A fitted model's guesses for real and hypothetical materials (not first-principles results):

At the ML model of a learned potential level, amorphous As33Ge7Ga7Te53 shows a mass per unit volume of 5.23 g/cm³.
According to an ML model of a learned potential, S57As36Se7 glass has a mass per unit volume of 3.05 g/cm³.
At the ML model of a learned potential level, Si0.7Ta0.3O1.26N0.59 glass shows a mass per unit volume of 4.22 g/cm³.
According to an ML model of a learned potential, Te63As24Ge13 glass has a mass per unit volume of 5.30 g/cm³.
According to an ML model of a learned potential, MgO-doped SiO2 glass (23 mol% MgO) has a mass per unit volume of 2.32 g/cm³.
At the ML model of a learned potential level, S61Sb34Ge5 glass shows a mass per unit volume of 3.82 g/cm³.
At the ML model of a learned potential level, amorphous Si79La21 oxide shows a mass per unit volume of 3.07 g/cm³.
According to an ML model of a learned potential, GeO2-Y2O3 glass (molar ratio 85.1:14.9) has a mass per unit volume of 3.97 g/cm³.